Neural-network predictions for possibly hypothetical materials (not simulated directly)

[ML-r2SCAN, quasi-harmonic to first order] C3 Ca3 Te1 (P-6m2): average linear CTE at 300 K (r2SCAN) = 14.5 ppm/K
[ML-r2SCAN+U] I4 Mn3 O16 Sb1 (Pm): effective mass of holes = 4.9 m₀
[ML-DFT (r2SCAN)] Cr2CuAu6 (C2/m): unscreened plasma frequency = 3.94 eV
[ML-DFT (r2SCAN)] ordered Ta0.5Nb2.5Sn (P4_2/mcm), neutral Ta monovacancy, Ta-rich: ΔEf = 2.02 eV